Q: What does ML-r²SCAN+rVV10 give for the (011) facet of triclinic CoMoO4·5H2O (P-1)?
A: The surface energy per unit area is 0.34 J/m^2.

Q: What does ML-DFT-r2SCAN give for tetragonal CoCaGeBr (P4/nmm)?
A: The bulk modulus B is 46.2 GPa.